Estimated by a model fitted to DFT

* theta-Al2O3 in C2/m, Se on O's site next to interstitial Ni: ML-predicted HSE06 (remark: shallow levels aren't counted) +1/0 thermodynamic level (from VBM) 3.66 eV
* rock-salt MgO, Ca_Mg-N_O pair: ML-HSE06 (remark: shallow levels aren't counted) transition level above valence band (+1/0) 1.11 eV
* monoclinic HfO2, complex of La on the Hf site and interstitial Fe: estimated HSE06 (remark: shallow levels aren't counted) transition level above valence band (-1/-2) 5.56 eV
* 4H-SiC, F_C substitutional defect with Mo occupying one C site as its nearest neighbour: ML-HSE06 (remark: shallow levels aren't counted) 0/-1 level, VBM-referenced 2.75 eV
* α-quartz SiO2, first-neighbour pair formed by the Ag-on-Si substitution and the Zn_Si substitutional defect: ML-HSE06 (remark: shallow levels aren't counted) 0/-1 charge-state transition energy above the VBM 1.96 eV
* HfZrO4 in Pc, nearest-neighbor pair of In replacing a Zr atom and C replacing an O atom, an ordered alloy: estimated HSE06 (remark: shallow levels aren't counted) -1/-3 ionization level above the VBM 3.32 eV